Compound; Symmetry; System; Method; Remark; Formation energy with Fermi level at valence band top (charge 0) [eV]
BeSnSbP; I212121; interstitial H, in the growth that favours it most; ML-r2SCAN with HSE06 band edges; further charges may be stable; 2.0
BaZn2Ge2O7; Cmcm; Zn on Ba's site, in the growth that favours it most; ML-r2SCAN with HSE06 band edges; further charges may be stable; 1.7
InP (indium phosphide); P63mc; point defect P_i, optimal growth conditions for forming the defect; ML-r2SCAN+rVV10 with HSE06 band edges; further charges may be stable; 2.8
monoclinic perovskite BiScO3; -; point defect I_O, optimal growth conditions for forming the defect; ML-r2SCAN with HSE06 band edges; further charges may be stable; 4.6